| Compound | Functional | Remark | Schottky barrier height for electrons [eV] |
|---|---|---|---|
| single-layer HfSe2/WSi2(110) interface | ML-r2SCAN+rVV10 with HSE06 band edges | this method failed a lab check | 0.2 |
| single-layer SnS2/ZrN(100) interface | ML-r2SCAN+rVV10 with HSE06 band edges | this method failed a lab check | 0.2 |
| single-layer WS2/TiS2 interface | ML-r2SCAN+rVV10 with HSE06 band edges | this method failed a lab check | 1.9 |
| single-layer SnSe2/Al(100) interface | ML-r2SCAN+rVV10 with HSE06 band edges | this method failed a lab check | 0.3 |
| single-layer PtTe2/Ti2CCl2 interface | ML-r2SCAN+rVV10 with HSE06 band edges | this method failed a lab check | 0.8 |
| monolayer SnSe2 on Fe(110) | ML-r2SCAN+rVV10 with HSE06 band edges | this method failed a lab check | 0.4 |
| monolayer ZrS2 on PdBi2 | ML-r2SCAN+rVV10 with HSE06 band edges | this method failed a lab check | 0.3 |
| single-layer TiS3/graphite interface | ML-r2SCAN+rVV10 with HSE06 band edges | this method failed a lab check | 0.3 |